Output of a DFT surrogate for possibly hypothetical materials (not simulated directly)

[ML-HSE06 with spin–orbit coupling] AlGaP (Al fraction 0.6875)/InGaP (In fraction 0.25) heterojunction, pseudomorphic on AlP₀.₇₅Sb₀.₂₅(001) (remark: this method failed a lab check): conduction band lineup (In₀.₂₅Ga₀.₇₅P measured from Al₀.₆₈₇₅Ga₀.₃₁₂₅P) = 0.43 eV
[ML-r2SCAN meta-GGA] BaIrAl₆ [P4/mmm, #123]: compression modulus = 77 GPa
[ML-HSE06 hybrid DFT] Ca2ScSbO6 [C2/m]: estimated energy band gap = 5.63 eV
[ML-r2SCAN meta-GGA] Ti₃Cu₄ contact on ZnS (001): interface energy per unit area = -0.54 J/m^2